Estimates for ideal, clean interfaces

{"formula": "Ir (001)–Ca-terminated orthorhombic perovskite-type CaZrO3 (010) interface", "xc": "surrogate r²SCAN+rVV10", "remark": "this method failed a lab check: a work of adhesion's change between two substrates", "separation work [J m-2]": 1.5}
{"formula": "Pm-3m ScRh3(110) on P63/mmc Mg(0001)", "xc": "surrogate r²SCAN+rVV10", "ideal work of separation (W_sep) [J m-2]": 3.3}
{"formula": "orthorhombic Pd7Se4 (010) on a tetragonal TaAs (103) substrate", "xc": "surrogate r²SCAN+rVV10", "ideal work of separation (W_sep) [J m-2]": 1.9}
{"formula": "fcc Pb (100) on a cubic YZn (100) substrate", "xc": "surrogate r²SCAN+rVV10", "ideal work of separation (W_sep) [J m-2]": 2.2}
{"formula": "hexagonal Zr (0001) on a tetragonal CdSnAs2 (110) substrate", "xc": "surrogate r²SCAN+rVV10", "remark": "this method failed a lab check: work of separation", "ideal work of separation (W_sep) [J m-2]": 2.6}
{"formula": "tetragonal HfO2 (001) on a tetragonal CuAlS2 (110) substrate", "xc": "surrogate r²SCAN+rVV10", "ideal work of separation (W_sep) [J m-2]": 1.6}
{"formula": "AlB2-type ThNi2 (10-11) on a cubic NaCl (110) substrate", "xc": "surrogate r²SCAN+rVV10", "remark": "this method failed a lab check: work of separation", "ideal work of separation (W_sep) [J m-2]": 0.7}
{"formula": "cubic V3Sb (110) on a tetragonal Pt3Ge (112) substrate", "xc": "surrogate r²SCAN+rVV10", "ideal work of separation (W_sep) [J m-2]": 5.7}
{"formula": "cubic Co2MnSi (110) on a cubic GaAs (100) substrate", "xc": "surrogate r²SCAN+rVV10", "remark": "this method failed a lab check: work of separation", "ideal work of separation (W_sep) [J m-2]": 2.3}
{"formula": "hexagonal NiSb (10-10) on a cubic Li2Te (110) substrate", "xc": "surrogate r²SCAN+rVV10", "remark": "this method failed a lab check: work of separation", "ideal work of separation (W_sep) [J m-2]": 0.4}
{"formula": "P-3m1 PtTe2(0001) on I-42d CuInSe2(101)", "xc": "surrogate r²SCAN+rVV10", "remark": "this method failed a lab check: work of separation", "ideal work of separation (W_sep) [J m-2]": 0.4}
{"formula": "cubic HfN (100) on a cubic RbBr (100) substrate", "xc": "surrogate r²SCAN+rVV10", "remark": "this method failed a lab check: work of separation", "ideal work of separation (W_sep) [J m-2]": 0.4}